Machine-learning estimates, not calculations

When a single Lu atom replacing Sc and one S atom in place of a host O atom side by side in bixbyite Sc2O3 is calculated with ML-predicted HSE06, the binding energy, neutral complex from neutral partners is 0 eV.

We ran ML-HSE06 on Li on Al's site next to Zn on Al's site in α-Al2O3 and found that its binding energy for E_F pinned at mid-gap is -0.94 eV.